{"compound": "Ti3Pd on a-Al2O3", "method": "ML-r²SCAN", "remark": "a learned potential made the glass", "unrelaxed work of separation [J/m²]": 3.3}
{"compound": "Mg15Ti3Al8Ag12", "space_group": "P4/mmm", "system": "(215) surface", "method": "an ML model of the study of adsorption in HSE06+D4 (starting from r2SCAN's structures)", "adsorption energy of S by HSE06+D4 [eV]": -2.7}
{"compound": "C11H8Br2", "space_group": "P-1", "method": "ML-r2SCAN+rVV10", "mean electron effective mass [electron masses]": 4}
{"compound": "amorphous Al28As27Ge24Ti21 oxide", "method": "ML-r²SCAN", "remark": "a learned potential made the glass", "static dielectric constant": 9}
{"compound": "Ta9AsO25", "space_group": "I-4", "system": "neutral O-site vacancy (V(O)), O-rich", "method": "ML-r²SCAN", "formation energy [eV]": 2.4}
{"compound": "Y4AgBBrCl7", "space_group": "P-42c", "method": "ML-HSE06", "estimated band gap [eV]": 1.0}
{"compound": "amorphous (GeO2)0.87(HfO2)0.13", "method": "ML-r2SCAN with HSE06's shift", "remark": "a learned potential made the glass; this method failed a lab check", "estimated Tauc gap [eV]": 4.9}
{"compound": "MgCu4Zn5", "space_group": "C2/m", "method": "ML-r²SCAN", "plasma frequency [eV]": 7.8}